ML-HSE06 + SOC gives Ga0.5Al0.5As0.3125P0.6875/Hg0.5Zn0.5S grown on GaAs(001) a predicted second layer's gap of 1.55 eV.
ML-HSE06 + SOC gives In0.4375Al0.4375Ga0.125Sb/In0.125Al0.875As0.3125Sb0.6875 grown on In0.1875Al0.8125Sb(001) a predicted second layer's gap of 1.19 eV.
ML-HSE06 + SOC predicts that GaAs0.3125Sb0.6875/InAs0.9375Sb0.0625 grown on In0.625Al0.375As(001) has a predicted second layer's gap of 0.230 eV.
ML-HSE06 + SOC predicts that In0.1875Ga0.8125As0.1875Sb0.8125/Al0.25Ga0.75P on AlAs0.8125P0.1875(001) has a predicted second layer's gap of 1.77 eV.